Estimated by a model fitted to DFT

Within ML-predicted r2SCAN, diffusion of silicon-site bismuth via silicon vacancies in 3C-carborundum (q = +3) is found to have a migration barrier of 6.97 eV.